A fitted model's guesses for real and hypothetical materials (not first-principles results)

| formula | symmetry | functional | predicted electronic band gap [eV] |
|---|---|---|---|
| Ca2Hg4GeP3 | P-4m2 | ML-r2SCAN | 0.00 |